All values below are estimates from a machine-learned model of what the named method would give, not calculations or measurements. Some random noise has been added.

[ML-estimated r2SCAN+rVV10] The work of separation (relaxed separated slabs minus the joined interface, per unit area, with the impurity on its preferred side) for the W(110)-on-ZrO2(110) (polar orthorhombic hafnia structure) interface carrying 9.4 C atoms per square nanometre (remark: this method failed a lab check: a work of adhesion's change between two substrates) is 1.0 J/m2.
Method: ML-estimated r2SCAN+rVV10; property: film-substrate work of separation (including relaxation, with the impurity remaining on the surface where it is more stable); structure: WC-ended W2C(110) (ζ-Fe2N structure) coated with RuAl(110), with 3.8 atoms of B per square nanometre at the boundary (remark: this method has passed no lab check, and failed one on pairs that react); value: about 4.1 J/m².
The ML-estimated r2SCAN+rVV10 number for the film-substrate work of separation (including relaxation, with the impurity remaining on the surface where it is more stable) of LiAlO2(100) (γ-LiAlO2 structure) covered first with 1.0e15 atoms/cm² of F and then with NiAl(110) (remark: this method failed a lab check: a work of adhesion's change between two substrates) is about 0.5 J/m².
The entry for TiSi-ended Mn5Si3-type Ti5Si3(10-11) coated with In(101), with B at 0.58 monolayer coverage at the boundary (remark: this method has passed no lab check, and failed one on pairs that react) records the ML-estimated r2SCAN+rVV10 relaxed work of adhesion as about 1.9 J/m².
Here the relaxed adhesion energy (work per area to split the interface, minimized over which surface keeps the impurity) for the W(110)/orthorhombic perovskite-type LaScO3(100) stack with 13.1 atoms/nm² of Cl between the layers (remark: not checked against measurements) is given by ML-estimated r2SCAN as 0.7 J/m².
Q: What is the ML-estimated r2SCAN relaxed work of separation (impurity left on the energetically preferred surface) for an overlayer of La(001) on A-type sesquioxide-type La2O3(0001) with B at 0.30 monolayer coverage at the buried interface (remark: not checked against measurements)? A: 1.13 J/m2.
Property: relaxed work of separation (cost per unit area of detaching the film, with the impurity on the more favourable face); system: a layer of Cd(0001) on a substrate of HfC(001) (rock salt structure) with 12.1 atoms of Al per square nanometre sandwiched between them (remark: this method has passed no lab check, and failed one on pairs that react); ML-estimated r2SCAN+rVV10 value: about 1.4 J/m2.
Density functional theory with ML-estimated r2SCAN+rVV10 puts the work of separation for the Al(001)/rock salt-type HfC(110) interface after the addition of 5.5 atoms of H per square nanometre (remark: this method has passed no lab check, and failed one on pairs that react) at 2.59 J/m².
What does ML-estimated r2SCAN+rVV10 give for the film-substrate work of separation (including relaxation, with the impurity remaining on the surface where it is more stable) of Ni(001) bonded to SiC(110) (zinc blende structure) with a sheet density of 7.5e14 H atoms per cm² in between (remark: this method failed its lab check)? 2.8 J/m2.
Note that the ML-estimated r2SCAN relaxed work of separation for the Au(111)/Mo-ended Mo2B(001) (CuAl2 structure) stack with C impurities at 3.3e14 cm⁻² between the layers (remark: not checked against measurements) is 2.10 J/m2.
The table lists the ML-estimated r2SCAN+rVV10 impurity-modified work of separation for Au(001) on NaCl(110) (rock salt structure) with 6.1 atoms/nm² of Al where the two meet (remark: this method failed a lab check: a work of adhesion's change between two substrates) as about 0.7 J/m2.
Our ML-estimated r2SCAN estimate of the relaxed separation work (lower of the values for leaving the impurity on the film or on the substrate) for the TiAl(101)/Ti-ended Ti5Si3(0001) (Mn5Si3 structure) interface after the addition of B at 0.86 monolayer coverage (remark: not checked against measurements) is 3.81 J/m².
[ML-estimated r2SCAN] The impurity-modified work of separation for the Ba(110)-on-CuAl2-type Ta2Si(112) interface carrying 6.9 atoms/nm² of H (remark: not checked against measurements) is 1.9 J/m2.
For the Ni(111)/ZrO2(100) (polar orthorhombic hafnia structure) junction incorporating Ti at 1/3 monolayer coverage (remark: this method failed a lab check: a work of adhesion's change between two substrates), the relaxed separation work (lower of the values for leaving the impurity on the film or on the substrate) at the ML-estimated r2SCAN+rVV10 level of theory is about 2.8 J/m².
Estimated interfacial work of separation for the Cd(0001)/lithium niobate-type LiTaO3(11-20) junction incorporating Cr at an areal density of 11.1 nm^-2 (remark: this method failed a lab check: a work of adhesion's change between two substrates) (ML-estimated r2SCAN+rVV10): 1.26 J/m².
For the separation energy per unit area (after relaxation, impurity kept on the side that minimizes the energy) of Cu(111) on NaTaO3(010) (orthorhombic perovskite structure) with a sheet density of 1.2e15 F atoms per cm² where the two meet (remark: this method failed a lab check: a work of adhesion's change between two substrates), ML-estimated r2SCAN+rVV10 yields 0.97 J/m².
Density functional theory with ML-estimated r2SCAN puts the relaxed work of separation (cost per unit area of detaching the film, with the impurity on the more favourable face) for Zr-ended ZrB2(0001) (aluminium diboride structure) coated with Al3Sc(111), with 4.4e14 atoms/cm² of N at the boundary (remark: not checked against measurements) at about 3.03 J/m².
